# Predictions of a model fitted to DFT for known or invented materials (not calculations)

ML-r2SCAN run on Sc3NbP4 in Pm-3m, no. 221, (221) surface plane finished: surface energy = 1.25 J/m2
ML-r2SCAN+rVV10 run on CsLiBi in P-62m, no. 189, (0001) surface plane finished: surface energy = 0.27 J/m2
ML-PBEsol run on Fe3CoAl4 in P4/mmm, (103) surface finished: surface energy = 2.55 J/m2
ML-PBEsol run on Nb3Ti in Ama2, no. 40, (001) surface plane finished: surface energy = 2.27 J/m2
ML-r2SCAN run on Al(SeH)Se in Pm, no. 6, (013) surface plane finished: surface energy = 0.21 J/m2
ML-r2SCAN run on RuBeGe in I4mm, no. 107, (103) surface plane finished: surface energy = 2.02 J/m2
ML-LDA run on Cu2HgSnTe4 in Pnma, no. 62, (001) surface plane finished: surface energy = 0.33 J/m2
ML-r2SCAN run on CaMg3Au4 in P4/mmm, no. 123, (100) surface plane finished: surface energy = 0.93 J/m2
ML-r2SCAN+rVV10 run on Er5Rh2Te2 in Cmce, no. 64, (110) surface plane finished: surface energy = 0.98 J/m2
ML-r2SCAN run on Pd5Pb in C2/m, no. 12, (001) surface plane finished: surface energy = 1.29 J/m2
ML-r2SCAN run on Co2In9 in P21/c, no. 14, (10-2) surface plane finished: surface energy = 0.68 J/m2
ML-r2SCAN run on Nb3Mn8Ga in P3m1, no. 156, (11-20) surface plane finished: surface energy = 2.07 J/m2